Estimates, from a fitted model

For each compound: ML-estimated work function [electron volts]; ML-estimated formation enthalpy [eV/at.]; ML-estimated bulk modulus [GPa]
YAg3F6 (yttrium silver fluoride) is 5.32, -2.4, 60
rhombohedral TlBi0.21Sb0.79Te2 (R-3m) is 4.75, -0.23, 35.2
YCoS3 (yttrium cobalt sulfide) is 4.96, -1.4, 78
Si2Ru is 4.96, -0.50, 199
SmSeRu is 3.18, -1.1, 106
FeB0.9O0.1 is 4.65, -0.41, 241
CuBi(PS3)2 is 5.31, -0.33, 32.5
S2Ni12P7 is 4.99, -0.55, 168
Y-Os compound Y0.3Os0.7 is 3.38, -0.21, 222
Cu2Be is 4.56, -0.07, 138
Cs7Cd3P3S11 is 3.88, -1.1, 18.4
CCs6NGeF3 is 2.17, -1.5, 14.8
Cs-Mn-Bi compound CsMn2Bi2 is 2.62, -0.25, 20.9
Zn0.29Co0.71O (zinc cobalt oxide) is 5.15, -1.4, 172
Ca0.66La0.34B6 (calcium lanthanum boride) is 2.63, -0.45, 171
Ti4B2O is 3.82, -1.4, 210